According to ML-r²SCAN+rVV10, K₂Ag₂HfTe₄ [C222] has a m_e* of 0.63 m_0.
At the ML-DFT (r2SCAN) level, Ca₃V₄SiH₆Se₄S₁₀ [Pc] shows a m_e* of 7.6 m_0.
At the ML-r²SCAN+rVV10 level, GaTeCl [Pnnm] shows a m_e* of 0.50 m_0.
According to ML-r²SCAN+rVV10, MgAuInSe₃ [P1] has a m_e* of 0.250 m_0.
At the ML-DFT (r2SCAN) level, Sc₂TiO₄(CO₃) [P1̄] shows a m_e* of 7.6 m_0.
At the ML-r²SCAN+rVV10 level, GaBrCl₂ [P1̄] shows a m_e* of 0.74 m_0.
According to ML-r²SCAN+rVV10, C₄H₅Ru₂TeCl [Cmcm] has a m_e* of 1.46 m_0.
At the ML-r²SCAN+U+rVV10 level, Cr(PH₃)F₃ [Aem2] shows a m_e* of 1.49 m_0.
According to ML-r²SCAN+rVV10, C22H18CdN8O8 [P-1] has a m_e* of 9.7 m_0.
At the ML-r²SCAN+U level, Rb₂ZnF₄ [I4/mmm] shows a m_e* of 0.50 m_0.
At the ML-r²SCAN+U level, Cu(HSO₄)₂ [P1̄] shows a m_e* of 27.4 m_0.
At the ML-r²SCAN+U level, SrSc2HfO6 [R3] shows a m_e* of 2.9 m_0.
According to ML-r²SCAN+rVV10, CsNa₅Sb₂ [I4/m] has a m_e* of 0.135 m_0.
According to ML-r²SCAN+rVV10, CeAlSeS [R3m] has a m_e* of 4.9 m_0.
According to ML-r²SCAN+rVV10, La₄Si₂PO₈Cl [P2₁] has a m_e* of 5.9 m_0.
At the ML-DFT (r2SCAN) level, MnTi7O16 [P21/m] shows a m_e* of 5.7 m_0.